Surrogate-model predictions

With ML-estimated r2SCAN+rVV10, we obtain for CrO₂ (110)/Pt₂Si (101) a W_sep of 1.42 J/m^2.

Calculations on RuO₂ (100)/BaPbO₃ (001) with ML-estimated r2SCAN+rVV10 (remark: this method failed a lab check: work of separation) yield a W_sep of 1.77 J/m^2.

With ML-estimated r2SCAN+rVV10, we obtain for RuB₂ (100)/tetragonal YSi₂ (103) a W_sep of 2.61 J/m^2.

With ML-estimated r2SCAN+rVV10, we obtain for MoP (101̄1)/ThTe (110) a W_sep of 2.65 J/m^2.